Approximate values: calculated results with some random noise added.

With exchange and correlation described by approximate r2SCAN, the pair binding energy (positive = bound) for (vanadium_{Si}-V_{C})′ from vanadium_{Si}′ + V_{C}^{×} for the complex formed by substitutional vanadium on the Si site and a C-site vacancy in 4H-silicon carbide is about 2.57 eV.
The approximate r2SCAN ΔE_v (Ge relative to Si) for the Ge-on-Si(110) heterointerface is 0.79 eV.
We consider a solid solution of sulfur in palladium at a temperature of 700 K, for which the approximate r2SCAN Gibbs energy of GB segregation is about -0.99 eV.
The approximate r2SCAN (VASP, relaxed) result for the electron injection barrier shift of wide model 5 of the a-Ti0.50Si0.50/Si interface with P_Si in plane 4 (site 7, 4 Si in the first shell) is -0.4 eV.
The approximate r2SCAN value of the (+1/0) thermodynamic transition level above the valence band edge for Cl on O's site next to Mg on Cu's site in Cu2O (Pn-3m) (remark: Cl_O–Mg_Cu(0) can rearrange into a lower defect; Cl_O–Mg_Cu can rearrange into a lower defect) is 0.18 eV.
In approximate r2SCAN+rVV10 with HSE06 band edges, the ΔE_v (film relative to the substrate) associated with R-3m KLaS2(10-14) on P3121 B2O3(01-11) is about 3.2 eV.
According to approximate r2SCAN (VASP, relaxed), the electron injection barrier shift for sample 11 of the contact of amorphous Ti0.50(Si,Ge)0.50 on Si0.5Ge0.5 with Ge replaced by Al at plane 1, site 3 (1 Ge and 3 Si neighbours) equals 0.64 eV.
For the work of interfacial separation of cubic Nb3Te(111) grown on hexagonal Ti5Si3(0001), approximate r2SCAN+rVV10 yields about 4.68 J/m2.
Checked the approximate r2SCAN interface segregation energy with respect to a bulk-like site in Si0.5Ge0.5 for Mg substituting for Ge or Si at the Si0.5Ge0.5/Si(001) heterointerface (1.69×10¹⁴ cm⁻²) (remark: the alloy is an ordered stand-in) and got about 0.02 eV.
If approximate r2SCAN+rVV10 with HSE06 band edges is used for a hexagonal Si3N4(10-10)/rhombohedral GeSb2Te4(0001) heterostructure, the resulting ΔE_c (film relative to the substrate) is 3.36 eV.
System: Sb in place of N at the interface of In0.25Ga0.75N on GaN(0001) (0.71×10¹⁴ per cm²); functional: approximate r2SCAN; interface segregation energy with respect to a bulk-like site in In0.25Ga0.75N: about 0.05 eV.
For Ge on La's site next to N on O's site in hexagonal La2O3 (P-3m1) (remark: Ge_La–N_O(+5) may not be converged), approximate HSE06 gives the metastable (+5/+4) thermodynamic transition level below the conduction band edge as about 3.39 eV.
The approximate HSE06 result for the pair binding energy (positive = bound) for neutral pair from neutral constituents of a C–N defect pair (C_{Si}–N_{i}) in silicon is about 0.81 eV.
In the case of PtGa2 on c-BN(110) (remark: this method failed its lab check), the hole Schottky barrier from approximate r2SCAN with HSE06 band edges is 3.72 eV.
For the 2D heterostructure WSeTe/PtSTe (remark: this method failed a lab check: barrier for holes), we find the approximate r2SCAN+rVV10 with HSE06 band edges ΔE_v (bottom layer relative to the top layer) to be -0.2 eV.
The approximate r2SCAN functional places the Gibbs energy of GB segregation for a solid solution of potassium in nickel at a temperature of 750 K at about -1.95 eV.
For crystalline TaWC2 on amorphous ZrO2 with 4.5 O/nm² between them (remark: a learned potential made the glass), we find the approximate r2SCAN work of separation with slabs frozen at the interface geometry to be about 3.91 J/m2.
